Estimates, from a fitted model

compound | ML-estimated elastic constant C13 [GPa]
In3Ti15La, 60
AgErO2 (R-3m), 81
SrH2S2, 12.1
Er3Si4B10Ir29 (P4/nmm), 214
Hg6Cu2Ca11, 27.2
Er1.2Mn0.8O3, 108
Be2As5, 39.8
GeB2Mo5, 193
TaNaN2, 39.6
SrH2O2, 10.4
Te0.18W0.82O2, 40.5
KLiSeO4, 19.4
TbHf2Si2 (I4/mmm), 74
KAlSe2, 14.7
Mn2YB2C, 62
Cr0.5Ag0.5, 76
In5MnNd, 37.5
Sr3Ga2, 21.5
LiSr3NaSe7O19, 24.9
NiMn2O8, 28.2
Ni0.14V1.86O3 (R-3c), 153
TiB1.8912Al0.0788, 97
MgBrCl, 8.9
CrAs2 (P6222), 63
GaO, 61
Ti1.77Si0.23, 73
Sm2Ge2PdRu4, 103